# Machine-learning estimates for real and hypothetical materials (not calculations)

With ML-r²SCAN+rVV10, without spin-orbit coupling, over all directions, we obtain for Cd₂Sn₂As₃P [C2] an effective mass of electrons of 0.050 m_0. Calculations on Ba₂HfSe₄ [I4/mmm] with ML-r²SCAN and r²SCAN+rVV10 yield a low-frequency dielectric constant of 34.8.